Surrogate-model predictions

crystal & functional & remark & W_sep [J m-2] \\
\hline
Ba2PCl(10-14) (R-3m) with a ZrRu(100) (Pm-3m) overlayer & ML-estimated r²SCAN+rVV10 & this method failed a lab check: work of separation & 2.2 \\
P4/nmm LaOBr(001) on Fddd InOF(101) & ML-estimated r²SCAN+rVV10 & - & 0.5 \\
KDyS2(10-14) (R-3m) with a NbGa3(001) (I4/mmm) overlayer & ML-estimated r²SCAN+rVV10 & this method failed a lab check: work of separation & 0.9 \\
Cu3NbS4(100) (P-43m) with an YSi2(001) (I41/amd) overlayer & ML-estimated r²SCAN+rVV10 & this method failed a lab check: work of separation & 1.1 \\
Pm-3m PaIr3(110) on Fd-3m ZnAl2O4(110) & ML-estimated r²SCAN+rVV10 & this method failed a lab check: work of separation & 2.2 \\
SrAgP(0001) (P63/mmc) with a Cu(100) (Fm-3m) overlayer & ML-estimated r²SCAN+rVV10 & this method failed a lab check: work of separation & 1.9 \\
Cm ScAl3N4(010) [wurtzite (11-20)] on R-3 ZnPtF6(01-12) & ML-estimated r²SCAN+rVV10 & - & 1.8 \\
P213 OsSi(110) on Pnna BiTaO4(110) & ML-estimated r²SCAN+rVV10 & - & 2 \\